ZrCuSi [Pnma], (013) surface | ML-DFT (PBEsol) | WF: 4.11 eV
VPt on AlGaAs2(110) | ML-DFT (r2SCAN) | specific interface energy γ_i: 0.83 J m-2
Cmcm YSi(001) on P63/mmc InSe(0001) | ML-r²SCAN+rVV10 (remark: this method failed a lab check) | work of separation (WoS): 0.68 J m-2
Ru with B in solid solution (500 K) | ML-DFT (r2SCAN) | free energy of solute segregation to grain boundaries: -1.69 eV